crystal  space group  theory  largest intraband plasma frequency [eV]
Sc4GeAsS2  P2/m  ML-r²SCAN  4.0
hexagonal Ca2Mg5Ag5  P-6m2  ML-r²SCAN  6.3
tetragonal VNbCrMg  P4mm  ML-r²SCAN  3.4
rhombohedral Ga4Bi3Sn  R3m  ML-r2SCAN+rVV10  4.8